Provenance: each value below was estimated by a machine-learned model emulating the named method, and none was calculated or measured. Some random noise has been added.

At the ML-r2SCAN+rVV10 level, the relaxed work of separation for the Ir(111)/ZrO2(-111) (baddeleyite type) junction incorporating 2.3e14 atoms/cm² of N (remark: this method failed a lab check: a work of adhesion's change between two substrates) is 1.23 J m-2.
We report the ML-r2SCAN relaxed work of separation for Zn(0001) on ζ-Fe2N-structured W2C(101) with 3.5e14 Cl atoms per square centimetre where the two meet (remark: not checked against measurements) as about 0.8 J m-2.
According to ML-r2SCAN, the relaxed work of separation (impurity left on the energetically preferred surface) for the Ta(110)/scheelite-structured LiYF4(101) stack with 2.2 atoms of O per square nanometre between the layers (remark: not checked against measurements) equals about 0.42 J m-2.
The short answer is that the ML-r2SCAN work of separation (relaxed, with the impurity staying on whichever surface gives the lower energy) for an overlayer of In(101) on orthorhombic perovskite-structured LaGaO3(120) with 8.8 atoms/nm² of F at the buried interface (remark: not checked against measurements) is about 1.1 J m-2.
At the ML-r2SCAN level, the interfacial work of separation (both surfaces relaxed, impurity retained by the one that binds it more strongly) for the Ru(0001)-on-BaO-terminated cubic perovskite-structured BaZrO3(001) interface carrying 6.6 atoms of F per square nanometre (remark: not checked against measurements) is 0.9 J m-2.
Checked the ML-r2SCAN impurity-modified work of separation for the Pt(111)/Al2O3(0001) (corundum type) interface after the addition of 10.2 atoms/nm² of B (remark: not checked against measurements) and got 1.23 J m-2.
This section concerns the Pd(111)/wurtzite-structured ZnO(10-10) boundary decorated with S at 0.20 monolayer coverage (remark: this method failed a lab check: a work of adhesion's change between two substrates), whose relaxed work of separation (cost per unit area of detaching the film, with the impurity on the more favourable face) in ML-r2SCAN+rVV10 is 0.8 J m-2.
In this work, the relaxed work of adhesion for spinel-structured ZnGa2O4(001) covered first with a sheet density of 5.8e14 B atoms per cm² and then with CuPd(110) (remark: not checked against measurements) at the ML-r2SCAN level is about 2.1 J m-2.
The ML-r2SCAN prediction for the work of separation (relaxed separated slabs minus the joined interface, per unit area, with the impurity on its preferred side) of fluorite-structured CaF2(111) covered first with C impurities at 6.7e14 cm⁻² and then with Ti(0001) (remark: not checked against measurements) is 1.1 J m-2.
